V3FeSe7O9 (C2/c) by ML-r2SCAN+U → formation energy per atom -1.38 eV atom⁻¹
BaSr7Fe8O24 (P42/mmc) by ML-r2SCAN+U → formation energy per atom -2.25 eV atom⁻¹